{"formula": "Co3Pd11Sb2", "sg": "Pmmn", "xc": "ML-r2SCAN meta-GGA", "bulk modulus [GPa]": 167}
{"formula": "Ca9MgRu2Sn", "sg": "Cmce", "xc": "ML-r2SCAN meta-GGA", "bulk modulus [GPa]": 30.4}
{"formula": "CaYNi2P2", "sg": "P-3m1", "xc": "ML-r2SCAN meta-GGA", "bulk modulus [GPa]": 108}
{"formula": "Ag4CdPm", "sg": "F-43m", "xc": "ML-r2SCAN meta-GGA", "bulk modulus [GPa]": 89}
{"formula": "K6MnGa3O8(OH)4F2", "sg": "P1", "xc": "ML-r2SCAN+rVV10", "bulk modulus [GPa]": 33.6}
{"formula": "N4ScTi4", "sg": "C2/m", "xc": "ML-r2SCAN meta-GGA", "bulk modulus [GPa]": 223}
{"formula": "ReMoSe3F", "sg": "P3m1", "xc": "ML-r2SCAN+rVV10", "bulk modulus [GPa]": 53}
{"formula": "Cs14O3Te2", "sg": "R-3m", "xc": "ML-r2SCAN meta-GGA", "bulk modulus [GPa]": 8.1}
{"formula": "Ag3AuIn2", "sg": "Cmmm", "xc": "ML-r2SCAN meta-GGA", "bulk modulus [GPa]": 90}
{"formula": "Ce2GaZn", "sg": "P4/n", "xc": "ML-r2SCAN meta-GGA", "bulk modulus [GPa]": 51.4}
{"formula": "AuSbSr", "sg": "P6_3/mmc", "xc": "ML-r2SCAN+rVV10", "bulk modulus [GPa]": 56}
{"formula": "Ga5Mg6Sn", "sg": "Immm", "xc": "ML-r2SCAN meta-GGA", "bulk modulus [GPa]": 54}
{"formula": "CaO6Ti4", "sg": "P4/mmm", "xc": "ML-r2SCAN meta-GGA", "bulk modulus [GPa]": 191}
{"formula": "Li13Mg3Ni3", "sg": "P321", "xc": "ML-r2SCAN+rVV10", "bulk modulus [GPa]": 25.5}
{"formula": "Al5CuFeLa", "sg": "Imm2", "xc": "ML-r2SCAN meta-GGA", "bulk modulus [GPa]": 91}
{"formula": "Zn2Cd9Ga8CuAg3", "sg": "P4/mmm", "xc": "ML-r2SCAN meta-GGA", "bulk modulus [GPa]": 68}